Surrogate-model predictions

## Mg-ended cubic perovskite-structured KMgF3 (001)–Sc (0001) interface
ML-r²SCAN+rVV10 results
remark: this method failed a lab check: a work of adhesion's change between two substrates
interfacial cleavage energy: 0.9 J m-2

## YCo5 (0001) [P6/mmm] on a BiNbO4 (010) [Pnna] substrate
ML-r²SCAN+rVV10 results
remark: this method failed a lab check: work of separation
work of separation (WoS): 1.28 J m-2

## I4/mcm Ta2Ni(101) on Imma MgB7(010)
ML-r²SCAN+rVV10 results
remark: this method failed a lab check: work of separation
work of separation (WoS): 4.45 J m-2

## LaH2 (110) [Fm-3m] on a NiSb (10-11) [P6_3/mmc] substrate
ML-r²SCAN+rVV10 results
work of separation (WoS): 1.78 J m-2

## Th (100) [Fm-3m] on a W (110) [Im-3m] substrate
ML-r²SCAN+rVV10 results
work of separation (WoS): 3.57 J m-2

## Pnnm NiSb2(010) on R-3c TeO3(01-12)
ML-r²SCAN+rVV10 results
remark: this method failed a lab check: work of separation
work of separation (WoS): 1.85 J m-2

## MgAg (111) [Pm-3m] on a ZnSe (100) [F-43m] substrate
ML-r²SCAN+rVV10 results
remark: this method failed a lab check: work of separation
work of separation (WoS): 1.19 J m-2

## HfSe3 (101) [P2_1/m] on a La2O2Te (101) [I4/mmm] substrate
ML-r²SCAN+rVV10 results
work of separation (WoS): 0.53 J m-2